Approximate values from a learned model (not first-principles results)

Ga₇BN₈ (No. 8), neutral N vacancy (V(N)), N-rich chemical potentials; ML-r²SCAN; formation energy E_f: 2.86 eV
Si(CN₂)₂ (No. 118); ML-r²SCAN; formation energy from the elements: -0.24 eV atom⁻¹
Ba₂Si₂AsP₃ (No. 5); ML-r2SCAN+rVV10; formation energy from the elements: -0.85 eV atom⁻¹
amorphous SiO₂/HfO₂ with a mixed-oxide dipole layer (50% Al, 50% Yb); ML-r²SCAN (remark: a learned potential made the glass; this method failed a lab check; the HfO2 is largely crystalline); threshold voltage shift ΔVth: -0.084 V
IrLa₈ (001) surface (No. 139); ML-r²SCAN; WF: 2.72 eV
YAgFeNbO₆ (No. 216); ML-r²SCAN; ion-clamped dielectric constant (r²SCAN): 6.45
Hf2Ga3 on 4H-SiC(0001); ML-r2SCAN with HSE06 band edges (remark: this method failed a lab check); n-SBH: 0.98 eV
a-Ta₀.₅₃Si₀.₄₁Al₀.₀₆O₂.₂₃; ML-r²SCAN (remark: a learned potential made the glass); dielectric constant κ (static): 9.4
1L arsenene supported on TaN(110); ML-r2SCAN+rVV10 with HSE06 band edges (remark: this method failed a lab check); n-SBH: 0.92 eV
Zn (100) surface (No. 225); ML-r²SCAN; WF: 4.20 eV
Rb₂LiSb (No. 194); ML-r2SCAN+rVV10; CBM effective mass: 0.194 mₑ
ZrNbPt₆ (No. 123); ML-r²SCAN; Drude plasma energy ħΩ_p: 3.01 eV
rhombohedral Bi₂Te₂Se(0001) deposited on cubic BAs(111)B; ML-r2SCAN+rVV10 with HSE06 band edges; VBO (Bi₂Te₂Se relative to BAs): -0.58 eV
Rb2SrCdF6 (Fm-3m); ML-r²SCAN; formation energy from the elements: -3.18 eV atom⁻¹
Ca₂Ti₃ZnN₆ (101̄) surface (No. 6), from the bulk band edges; ML-HSE06; ionization potential (IP): 4.13 eV
KTmAgO₂ (0001) surface (No. 143); ML-r²SCAN; WF: 2.30 eV
Sr₈Cr₇SbF₄₀ (No. 2); ML-r2SCAN+U; B0: 57 GPa
ordered CaTe₀.₅Se₀.₅ (No. 52), Ca vacancy (V(Ca)), Δμ at the growth limit of lowest defect ΔHf; ML-r2SCAN+rVV10 with HSE06 band edges (remark: further charges may be stable); defect formation energy E^f for a mid-gap Fermi level: 0.70 eV
BaRuO₃ (No. 63), neutral O vacancy (V(O)), O-rich chemical potentials; ML-r²SCAN; formation energy E_f: 3.52 eV
CaSnO₃ (100) surface (No. 62), from the bulk band edges; ML-r²SCAN; ionization potential (IP): 7.18 eV
amorphous Ta74Al20Ga6 oxide; ML-r2SCAN+rVV10 (remark: a learned potential made the glass); gravimetric density: 6.76 g/cm^3
ZnS0.3125Se0.5Te0.1875/AlAs on Al0.25Ga0.75As(001); ML-HSE06+SOC (remark: this method failed a lab check); CBO (AlAs relative to ZnS₀.₃₁₂₅Se₀.₅Te₀.₁₈₇₅): 0.12 eV
Al₃NbO₆ (No. 148); ML-r²SCAN; shear modulus μ: 126 GPa
Ca₃Ag (021) surface (No. 63); ML-r²SCAN; WF: 2.79 eV